{"compound": "Rh3O2F5", "space_group": "P1", "method": "ML-r2SCAN+U", "estimated E_gap [eV]": 0.8}